MoTe2 monolayer/Ta0.8B0.2O2.3 interface
functional: ML-r²SCAN with hybrid band edges
remark: a learned potential made the glass; this method failed a lab check
electron barrier: 0.46 eV

InHF2 (#63)
functional: ML-HSE06+D3
formation energy: -1.74 eV per atom

ruthenium diboride-type OsB2 (210) covered by TiN (001)
functional: ML-r²SCAN+rVV10
remark: this method failed a lab check
work of separation: 2.11 J/m²

CaSiSbPd8 (#12)
functional: ML-DFT-r2SCAN
formation energy: -0.56 eV per atom

InAs/In0.125Ga0.875As0.625Sb0.375 heterostructure, pseudomorphic on GaAs(110)
functional: ML-HSE06 with spin–orbit coupling
remark: this method failed a lab check
electron barrier from the first layer into the second: 0.59 eV

CaSrO2 (#189), (11-21) slab
functional: ML-DFT-r2SCAN
ionization potential: 3.56 eV

glassy 78.8SrO-21.2Ta2O5 (mol%)
functional: ML-DFT-r2SCAN
remark: a learned potential made the glass
static dielectric constant: 13.7

Al3Si on amorphous HfSiO4
functional: ML-DFT-r2SCAN
remark: a learned potential made the glass; this method failed a lab check
effective work function: 3.93 eV

interface between crystalline Ni3Ir and Al2O3
functional: ML-DFT-r2SCAN
remark: a learned potential made the glass
unrelaxed work of separation: 1.37 J/m²

ZrNbS4 (2L)
functional: ML-r²SCAN+rVV10
remark: this method failed a lab check
work of separation: 0.328 J/m²

TiFe4Al3 (P4/mmm), neutral Fe vacancy, Fe-rich
functional: ML-DFT-r2SCAN
formation energy: 0.70 eV

MoSi2N4 monolayer on a CoSi2 (111) electrode
functional: ML-r²SCAN+rVV10 with HSE06 band edges
remark: this method failed a lab check
electron barrier: 1.29 eV

Cu2Bi2O2SeS (#99), Bi_Cu + Cu_Bi antisite pair, charge: 0
functional: ML-DFT-r2SCAN
energy to exchange two nearby atoms: 2.85 eV

Ga2GeS4 (#12)
functional: ML-DFT-HSE06
electronic permittivity: 9.0

Rh3Ni6V5MnTa (#160)
functional: ML-DFT-r2SCAN
bulk modulus: 210 GPa

aluminium diboride-type ScB2 (10−11) covered by Sr (111)
functional: ML-r²SCAN+rVV10
remark: this method failed a lab check
work of separation: 1.58 J/m²

glassy Ge51As16Se33
functional: ML-DFT-r2SCAN
remark: a learned potential made the glass
static dielectric constant: 20.4

Gd–AlGaN2 (10-10) interface
functional: ML-DFT-r2SCAN
interface energy: -2.09 J/m²

PbHf0.25Sn0.75O3/PbHfO3 heterostructure, pseudomorphic on Ba0.5Sr0.5ZrO3(001)
functional: an ML model of a dielectric-dependent hybrid with spin–orbit coupling
remark: this method failed a lab check
electron barrier from the first layer into the second: 0.27 eV

Cu2MgSiS4 (110) [Pmn21]/BeO2H2 (001) [P212121] junction
functional: ML-r²SCAN+rVV10
remark: this method failed a lab check
work of separation: 0.52 J/m²

BeZn3Te4 (#121), neutral point defect V(Zn), μ_Zn at the Zn-rich limit
functional: ML-DFT-r2SCAN
formation energy: 2.55 eV

Fe2RhZn2 (#71), (015) slab
functional: ML-DFT-r2SCAN
work function: 4.42 eV

rock salt-type CaO (110) covered by Pt (111)
functional: ML-r²SCAN+rVV10 with HSE06 band edges
electron barrier: 2.77 eV

GaCr3Se5 (C2/m), interstitial Cr
functional: ML-DD-RSH-CAM
remark: further charges may be stable
transition level above valence band (+1/0): 0.97 eV